Q: What does ML-r²SCAN+rVV10 with HSE06 band edges give for Pnma LaYO3(001) on P21 Te2O5(100)?
A: The valence band offset E<sub>v</sub>(LaYO<sub>3</sub>) − E<sub>v</sub>(Te<sub>2</sub>O<sub>5</sub>) is 0.45 eV.

Q: What does ML-r²SCAN+rVV10 with HSE06 band edges give for the rhombohedral lanthanum aluminate (01-12)/trigonal BaMg<sub>2</sub>Sb<sub>2</sub>(0001) heterojunction?
A: The valence band offset E<sub>v</sub>(LaAlO<sub>3</sub>) − E<sub>v</sub>(BaMg<sub>2</sub>Sb<sub>2</sub>) is -2.80 eV.

Q: What does ML-r²SCAN+rVV10 with HSE06 band edges give for the trigonal MgBe<sub>2</sub>N<sub>2</sub>(0001)/cubic boron phosphide (111)A heterojunction, lattice match 2?
A: The valence band offset E<sub>v</sub>(MgBe<sub>2</sub>N<sub>2</sub>) − E<sub>v</sub>(BP) is -2.22 eV.

Task: estimate the ML-r²SCAN+rVV10 with HSE06 band edges result for the tetragonal palladium(II) selenide (100)/monoclinic CaGa<sub>4</sub>O<sub>7</sub>(20-1) heterojunction.
Answer: valence band offset E<sub>v</sub>(PdSe) − E<sub>v</sub>(CaGa<sub>4</sub>O<sub>7</sub>) 1.53 eV

Task: estimate the ML-r²SCAN+rVV10 with HSE06 band edges result for the hexagonal BaAgP(0001)/cubic rubidium iodide (100) heterojunction.
Answer: valence band offset E<sub>v</sub>(BaAgP) − E<sub>v</sub>(RbI) 4.12 eV

Task: estimate the ML-r²SCAN+rVV10 with HSE06 band edges result for the cubic silicon(100)/BGaSb<sub>2</sub>(001) [P-4m2] [zincblende (100)] heterojunction.
Answer: valence band offset E<sub>v</sub>(Si) − E<sub>v</sub>(BGaSb<sub>2</sub>) -0.39 eV

Task: estimate the ML-r²SCAN+rVV10 with HSE06 band edges result for the cubic scandium nitride (100)/rhombohedral SrZrN<sub>2</sub>(10-14) heterojunction.
Answer: valence band offset E<sub>v</sub>(ScN) − E<sub>v</sub>(SrZrN<sub>2</sub>) 0.24 eV

Task: estimate the ML-r²SCAN+rVV10 with HSE06 band edges result for the tetragonal praseodymium oxychloride (001)/cubic lead selenide (111) heterojunction, lattice match 2 (remark: 4f levels left out).
Answer: valence band offset E<sub>v</sub>(PrOCl) − E<sub>v</sub>(PbSe) -3.92 eV